# Neural-network predictions for known or invented materials (not simulated directly)

Calculations on La4TaCo5 (#123) with ML-r2SCAN yield a K0 of 69 GPa.
With ML-r2SCAN, we obtain for KHg2 (#191) a K0 of 17.8 GPa.
Calculations on Ba4Ir2O9 (#164) with ML-r2SCAN yield a K0 of 103 GPa.
With ML-r2SCAN+rVV10, we obtain for Ti2Cu2TeAu4Se8 (C2/m) a K0 of 41.5 GPa.
Calculations on Mg3Pt5B (#26) with ML-r2SCAN yield a K0 of 159 GPa.
Calculations on Nb4PdAg (#65) with ML-r2SCAN yield a K0 of 172 GPa.
Calculations on Ba6Zn14Ga7Cu2Au (#99) with ML-r2SCAN yield a K0 of 50.5 GPa.
With ML-r2SCAN, we obtain for Mg16O15 (#47) a K0 of 136 GPa.
Calculations on Li5Ca3GeN5 (#38) with ML-r2SCAN yield a K0 of 86 GPa.
With ML-r2SCAN, we obtain for Bi2TiO5 (Pnma) a K0 of 61 GPa.
With ML-r2SCAN+rVV10, we obtain for FrNi12Ge4Te8 (P-6m2) a K0 of 43.2 GPa.
Calculations on Ti4MgPt2Cu (#42) with ML-r2SCAN yield a K0 of 144 GPa.
With ML-PBEsol, we obtain for OsAuSi4 (#140) a K0 of 163 GPa.
With ML-r2SCAN+rVV10, we obtain for GaAlTeS (#160) a K0 of 27.9 GPa.
With ML-r2SCAN+rVV10, we obtain for Y8Ge4Se3S (#166) a K0 of 74 GPa.
Calculations on CHN5O3 (Cc) with ML-r2SCAN+rVV10 yield a K0 of 16.9 GPa.
Calculations on CuSi4H4O4·H2O (#2) with ML-r2SCAN+rVV10 yield a K0 of 16.8 GPa.
Calculations on Mg3TiNi4 (#123) with ML-r2SCAN yield a K0 of 109 GPa.
With ML-r2SCAN, we obtain for PdCoSe4 (#194) a K0 of 62 GPa.
With ML-r2SCAN, we obtain for Dy12Fe4Cu3Ni9Ge8 (#99) a K0 of 100 GPa.
Calculations on CrPd6Sb (#123) with ML-r2SCAN yield a K0 of 165 GPa.
With ML-r2SCAN+rVV10, we obtain for Ba2ScAlS5 (#36) a K0 of 49.0 GPa.
Calculations on Ti32AlNi3 (P21/m) with ML-r2SCAN yield a K0 of 117 GPa.
Calculations on Ti3V(PO4)6 (#1) with ML-r2SCAN+U yield a K0 of 59 GPa.